Approximate values: calculated results with some random noise added.

In the case of 1L-SnO/1L-WSi$_{2}$N$_{4}$, the electron barrier from the lower sheet into the upper from approximate r2SCAN+rVV10 with HSE06 band edges is 0.85 eV.
Approximate HSE06 metastable transition level below conduction band (+1/0) for the B$_{C}$-Vac$_{Si}$ associate in 4H-SiC (remark: B_C–v_Si(0) can rearrange into a lower defect; B_C–v_Si can rearrange into a lower defect): about 3.4 eV.
In approximate r2SCAN+rVV10 with HSE06 band edges, the valence offset (film less substrate) associated with a film of tetragonal HgCdTe$_{2}$(001) [zincblende (100)] on trigonal SnSe$_{2}$(0001) is about 1.10 eV.
System: the Mo Σ5(310) grain boundary with C at interstitial site 1; functional: approximate r2SCAN; segregation energy per defect: -2.62 eV.
The transition level above valence band (-1/-2) that approximate HSE06 assigns to the Mg$_{Al}$-Vac$_{N}$ associate in w-AlN is 5.2 eV.
For the segregation energy from the bulk for substitutional Se on Si site 4 (3 Ti and 2 Si neighbours) in plane 1 of the a-Ti$_{0.50}$Si$_{0.50}$/Si contact (wide sample 4), the approximate r2SCAN (VASP, relaxed) value is -2.43 eV.
Property: shift of the band offsets (In0.25Ga0.75As less GaAs); system: Sc in place of Ga or In at the interface of In0.25Ga0.75As on GaAs(001) (1.56×10¹⁴ per cm²); approximate r2SCAN value: 0.00 eV.
Using approximate r2SCAN with hybrid band edges, we find that the electron barrier for a-Pr$_{0.7}$Ga$_{0.3}$O$_{1.5}$ in contact with GaN (remark: a learned potential made the glass; this method failed a lab check: barrier for electrons; 4f levels left out) is about 1.37 eV.
The approximate r2SCAN+rVV10 with HSE06 band edges electron barrier from the lower sheet into the upper for 1L-BiOCl/1L-PdS$_{2}$ is about -0.67 eV.
For reference, the approximate r2SCAN+rVV10 with HSE06 band edges valence offset (film less substrate) for a film of tetragonal CuInS$_{2}$(110) on cubic LaAlO$_{3}$(110) is about 2.35 eV.
The approximate HSE06 data give the binding energy (positive if they attract) (between neutral defects) for the Y$_{Ca}$-H$_{i}$ associate in fluorite CaF$_{2}$ as about 3.41 eV.
The approximate HSE06 transition level above valence band (-1/-3) for the Ga$_{Zr}$-Mg$_{Zr}$ associate in monoclinic ZrO$_{2}$ (P2$_{1}$/c, No. 14) (remark: the host may rearrange around Ga_Zr–Mg_Zr(-1)) is about 1.41 eV.
[approximate r2SCAN (VASP, relaxed, k points: 4)] The shift of the electron barrier for the P-doped a-Ti$_{0.33}$Si$_{0.67}$/Si contact (sample 3, dopant on Si site 1 in plane 4, with 4 Si neighbors) is about -0.86 eV.
System: a film of tetragonal AuBr(001) on cubic Ge(100); functional: approximate r2SCAN+rVV10 with HSE06 band edges; conduction offset (film less substrate): about 0.08 eV.
For the Ca$_{Al}$-Zr$_{Al}$ associate in α-Al$_{2}$O$_{3}$ (R$\bar{3}$c, No. 167), the transition level below conduction band (+1/0) at the approximate HSE06 level of theory is about 7.0 eV.
The value we adopt for the approximate HSE06 energy relative to the main interface site (in place of Ga, in the interior of GaSb) of Zn incorporated on the Ga sublattice at the InAs-on-GaSb(001) interface (at a coverage of 1.33 × 10¹⁴ atoms cm⁻²) is 0.0 eV.
